Wherever a method is named below, the value is a machine-learned estimate of what it would give, not a calculation or measurement. Some random noise has been added.

Turning to Ag on Al's site next to interstitial F in theta-Al2O3 (C2/m), the ML-HSE06 complex binding energy for neutral defects (positive means attraction) amounts to 1.3 eV.
Within ML-HSE06, the association energy (isolated defects minus complex) for neutral defects for a pair made of a molybdenum dopant on a silicon site and a gallium dopant on a silicon site in 4H-CSi (P63mc) comes to 1.0 eV.
Checked the ML-HSE06 binding energy (cost of moving the two defects far apart, all species neutral) for a complex of an adsorbed B atom and one Cu atom in place of a host Mo atom at nearest-neighbour separation in 1L MoSe2 and got 2.8 eV.
Evaluating the binding energy (separated minus paired, all defects neutral) for the Ru adatom paired with one Ti atom adsorbed on the sheet at nearest-neighbour distance in 1L MoSe2 with ML-HSE06 gives 2.4 eV.
The ML-HSE06 data give the association energy for neutral defects (energy released on pairing) for Sb on O's site next to Zr on Si's site in Si2N2O (Cmc21) as -0.8 eV.
Applied to an arsenic–vacancy defect pair (As$_{Se}$–V$_{Zn}$) in zinc-blende ZnSe (F$\bar{4}$3m, cubic), ML-HSE06 gives the binding energy (positive if they attract) (between neutral defects) as 0.2 eV.
Next is a pair of adjacent defects in 1L MoSe2 comprising one Mn atom adsorbed on the sheet and a single C adatom, where ML-HSE06 puts the defect binding energy (pair and separate parts all uncharged, positive means bound) at about 1.0 eV.
Result for an interstitial hafnium atom adjacent to a phosphorus-for-tellurium substitution (Hfᵢ–P_Te) in cubic cadmium telluride, ML-HSE06 level, E_b (isolated defects minus complex) for neutral defects: 2.7 eV.
Turning to the P-Y pair (P_Se–Y_Zn) in zincblende ZnSe (F-43m, cubic), the ML-HSE06 binding energy for neutral pair from neutral constituents (positive = bound) amounts to 2.4 eV.
In ML-HSE06, the binding energy Eb for neutral defects (positive = bound) associated with a defect pair of a Si-on-N substitution and the Pd interstitial in GaN is 4.0 eV.
The E<sub>bind</sub> for neutral pair from neutral constituents (positive = bound) that ML-HSE06 assigns to the phosphorus-sulfur pair (PO–SO) in alpha-Al<sub>2</sub>O<sub>3</sub> is 1.2 eV.
The ML-HSE06 data give the E_b for neutral pair from neutral constituents (positive if bound) for barium replacing tungsten paired with a vanadium interstitial defect in 2H-WSe2 (P63/mmc) as 2.06 eV.
The ML-HSE06 value of the binding energy (positive if they attract) (between neutral defects) for a Bi-for-B substitution complexed with interstitial Ru (Bi_B–Ru_i) in zinc-blende boron nitride is -0.1 eV.
